Rough figures, taken from calculations and perturbed at random.

Result for Zn in place of Al or Ga at the interface of Al0.25Ga0.75As on GaAs(001) (1.56×10¹⁴ per cm²), approximate r²SCAN level, partition energy E$_{part}$ (in Al$_{0.25}$Ga$_{0.75}$As − in GaAs): 0.09 eV.
For reference, the approximate r²SCAN partition energy E$_{part}$ (in In$_{0.5}$Al$_{0.5}$P − in In$_{0.5}$Ga$_{0.5}$P) for substitutional As on the P site at the In$_{0.5}$Al$_{0.5}$P/In$_{0.5}$Ga$_{0.5}$P(001) interface (1.55×10¹⁴ per cm²) is 0.1 eV.
Approximate HSE puts the partition energy E$_{part}$ (in In$_{0.5}$Al$_{0.5}$As − in InP) for a substitutional Se impurity (As or P site) at the In$_{0.5}$Al$_{0.5}$As/InP(001) interface (1.43×10¹⁴ per cm²) at about 0.10 eV.
The table lists the approximate HSE partition energy E$_{part}$ (in In$_{0.5}$Ga$_{0.5}$P − in GaAs) for a substitutional C impurity (As or P site) at the In$_{0.5}$Ga$_{0.5}$P/GaAs(001) interface (1.56×10¹⁴ per cm²) as 0.17 eV.
Modelling In incorporated on Ge or Si sites at the boundary between the Ge layer and the underlying Si(001) (1.69×10¹⁴ per cm²) with approximate r²SCAN, one finds that the impurity energy in bulk germanium relative to bulk silicon is about -0.50 eV.
